# Approximate values from a learned model (not calculations)

ML-r2SCAN meta-GGA run on Y2Pt6Ge (C2/m), neutral Y vacancy, Y-rich finished: formation energy E_f = 4.97 eV
ML-r²SCAN+rVV10 run on stack of two AsS₃ monolayers (remark: this method failed a lab check) finished: reversible work of separation per unit interface area = 0.238 J m-2
ML-r²SCAN+U run on V₂GaTeAsO₁₀ (Cm), (010) surface finished: ionization potential = 7.44 eV
ML-HSE06 on a learned potential's paths run on Bi₈Sb₆Te₁₀Pb₆S₁₉ (C2), Bi interstitial migration, ion charge: 3, path: the easiest finished: migration energy = 0.89 eV
ML-r2SCAN meta-GGA run on Te in an hcp Co matrix (T = 700 K) finished: Gibbs free energy of grain boundary segregation = -0.76 eV
ML-r2SCAN meta-GGA run on body-centered tetragonal indium, dilute solid solution of tantalum finished: solution energy E_sol (elemental solute reference) = 1.89 eV
ML-r²SCAN on a learned potential's paths run on CaY₂B₁₀O₁₉ (C2), Ca interstitial migration, ion charge: 2, path: the easiest finished: migration energy = 1.96 eV
ML-r²SCAN+rVV10 with HSE06 band edges run on Cu₃Al(021)/CoF₂(100) Schottky contact (remark: this method failed a lab check) finished: Schottky barrier to the conduction band = 2.49 eV
ML-r2SCAN meta-GGA run on Cu₃Re₈Mo₂W₃ (Im3̄m) finished: estimated VBM–CBM gap = 0.00 eV
ML-r²SCAN+rVV10 run on amorphous Ge10Sn16Sb74 (remark: a learned potential made the glass) finished: density = 6.17 g/cc
ML-r2SCAN meta-GGA run on TaGa₂ (Cmmm), (100) surface finished: surface formation energy = 1.47 J m-2
ML-r2SCAN meta-GGA run on Mg₂Zn₅ (Ibam), (101) surface finished: vacuum work function = 4.07 eV